Machine-learning estimates, not calculations

compound; symmetry; system; theory; remark; result
β-Ga2O3; C2/m; N on O's site next to P on Ga's site; ML-predicted HSE06 hybrid DFT; shallow levels aren't counted; (6+/3+) thermodynamic transition level above the valence band edge 0.66 eV
HfO2 (hafnium oxide); Pca21; Ca(Hf)–Ca(Hf) center; ML-estimated HSE06 hybrid DFT; shallow levels aren't counted; (+/0) thermodynamic transition level above the valence band edge 0.5 eV
zinc-blende SiGe; F-43m; Bi(Si)–As(Si) center, alloy with ordered site occupancy; surrogate HSE06 hybrid DFT; shallow levels aren't counted; (2+/0) thermodynamic transition level above the valence band edge 0.75 eV
alpha-alumina; -; Na(i)–Ge(Al) center; surrogate HSE06 hybrid DFT; shallow levels aren't counted; (0/2-) thermodynamic transition level above the valence band edge 7.13 eV
4H-SiC; P63mc; Sc on Si's site next to Te on Si's site; ML-HSE06 hybrid DFT; shallow levels aren't counted; (0/-) thermodynamic transition level above the valence band edge 2.71 eV
wurtzite AlN; P63mc; Ca on Al's site next to interstitial K; estimated HSE06 hybrid DFT; shallow levels aren't counted; (+/0) thermodynamic transition level above the valence band edge 0.68 eV
ZnO (zinc oxide); -; Li(i)–V(Zn) center; estimated HSE06 hybrid DFT; shallow levels aren't counted; (0/-) thermodynamic transition level above the valence band edge 0.41 eV
Si2N2O (disilicon dinitride oxide); Cmc21; V(O)–Cd(Si) center; ML-predicted HSE06 hybrid DFT; shallow levels aren't counted; (+/0) thermodynamic transition level above the valence band edge 0.71 eV